Crystal & Symmetry & Functional & Cohesion energy calculated with SO coupling [eV atom⁻¹] \\
\hline
Au$_2$LiF$_8$ & P$\bar{3}$m1 & ML-r²SCAN+rVV10 & 3.0 \\
SnCd$_2$Rb$_3$F$_9$ & P$\bar{3}$c1 & ML-r²SCAN & 3.6 \\
PbAg$_2$GeCl$_6$ & R3 & ML-r²SCAN+rVV10 & 2.9 \\
V$_3$Mo$_3$C & Fd$\bar{3}$m & ML-r²SCAN & 5.7 \\